Task: estimate the ML-r²SCAN with HSE06's shift result for Bi–Pb–O glass (23.4 at.% Bi, 20.8 at.% Pb and 55.8 at.% O) (remark: a learned potential made the glass; this method failed a lab check).
Answer: estimated Tauc band gap 2.82 eV

Task: estimate the ML-r²SCAN+rVV10 result for PbThI6 [P-31c] (temperature: 300).
Answer: κL (avg., isotopically pure, 300 K, r2SCAN-BTE) 0.34 W/(m·K)

Q: What does ML-HSE06+SOC give for the In0.125Al0.1875Ga0.6875As/Ga0.625In0.375As heterojunction on GaAs(110) (remark: this method failed a lab check)?
A: The valence-band edge of In0.125Al0.1875Ga0.6875As above that of In0.375Ga0.625As is -0.23 eV.

Q: What does ML-r²SCAN+rVV10 with HSE06 band edges give for monolayer α-In2Se3 (tetrahedral In down) in contact with Ca2N (remark: this method failed a lab check)?
A: The n-SBH is 0.28 eV.